According to ML-r2SCAN, the Cu_Ba–Ba_Cu double antisite in ordered Ba3.5Sr0.5Cu (P6_3/mmc) (charge: 0) has an energy required to interchange two atoms on nearby lattice sites of 1.78 eV.